Q: What does ML-r²SCAN give for Rb4Sc2PbF12 [P4/mnc]?
A: The formation energy is -3.5 eV/atom.

Task: estimate the ML-r2SCAN+rVV10 with HSE06 band edges result for Fm-3m K2Se(110) on Pnma LaBO3(011).
Answer: valence offset (film less substrate) 2.2 eV

Task: estimate the ML model of a dielectric-dependent hybrid + spin-orbit coupling result for the KNbO3/PbTiO3 interface on PrScO3(001) (remark: this method failed a lab check).
Answer: electron barrier from the first layer into the second 0.4 eV

Q: What does ML-r2SCAN+rVV10 with HSE06 band edges give for trigonal Pr2O2S(01-11)/hexagonal MoSe2(0001) (remark: 4f levels left out)?
A: The valence offset (film less substrate) is -0.5 eV.